# Machine-learning estimates for possibly hypothetical materials

ML-hybrid DFT (HSE06) run on NaSbTi2O8 (I-4) finished: estimated band gap = 3.38 eV
ML-DFT (r2SCAN) run on calcium bromide (CaBr2) (#61), (011) facet finished: surface energy = 0.25 J/m2
ML-DFT (r2SCAN) run on BMn2Ge (#225) finished: estimated band gap = 0.00 eV
ML-r²SCAN with HSE06 band edges run on cesium thiocyanate (CsSCN) (#62), substitutional lithium on the sulfur site (remark: further charges may be stable) finished: transition level above valence band (0/-1) = 3.54 eV
ML-hybrid DFT (HSE06) run on CS (#180) finished: estimated band gap = 3.01 eV
ML-HSE06 with spin–orbit coupling run on In0.25Ga0.75As/In0.5Al0.375Ga0.125P on GaAs(001) (remark: this method failed a lab check) finished: electron barrier from the first layer into the second = 0.46 eV
ML-DFT (r2SCAN) run on BaMn2Si2 (I4/mmm), (112) surface finished: work function = 3.36 eV
ML-r²SCAN+rVV10 run on Sb2Te3(0001)/BiNbO4(010) stack (remark: this method failed a lab check) finished: work of separation = 0.24 J/m²
ML-r²SCAN+rVV10 with HSE06 band edges run on Ni(001)/cubic perovskite-structured KTaO3(110) interface finished: electron barrier = -0.17 eV
ML-DFT (r2SCAN) run on Sn/4H-SiC(0001) interface finished: interface energy = 1.61 J/m²
ML-HSE06 with spin–orbit coupling run on GeSn (Sn content 12.5%)/SiGe (Ge content 84.375%) grown on Si0.75Ge0.25(001) (remark: this method failed a lab check) finished: hole barrier from the first layer into the second = 0.43 eV
ML-r²SCAN+rVV10 run on barium bromide (BaBr2) (#227) (remark: without LO-TO splitting) finished: highest zone-center phonon frequency = 130 cm-1